## Cr₁₂Pb₂Pd₁₅Ta₃Zr₄ in P4/mmm
ML-DFT-r2SCAN results
imaginary dielectric function ε2 (interband only) at 1.5 eV: 29.0

## BaMgPt₂Sc in P3m1
ML-DFT-r2SCAN results
imaginary dielectric function ε2 (interband only) at 1.5 eV: 18.0